Estimated by a model fitted to DFT

## P-3m1 Ho2O2Se(0001) on Cmcm Ta3N5(110)
surrogate r²SCAN+rVV10 results
work of interfacial separation: 1.4 J/m^2

## copper niobium selenide (100)/mercuric fluoride (110) interface
surrogate r²SCAN+rVV10 results
work of interfacial separation: 0.7 J/m^2

## P63/mmc Nb2AlC(0001) on P6322 CaTa4O11(11-20)
surrogate r²SCAN+rVV10 results
remark: this method failed a lab check: work of separation
work of interfacial separation: 2.42 J/m^2

## titanium (0001)/zinc germanium phosphide (100) interface
surrogate r²SCAN+rVV10 results
remark: this method failed a lab check: work of separation
work of interfacial separation: 3.56 J/m^2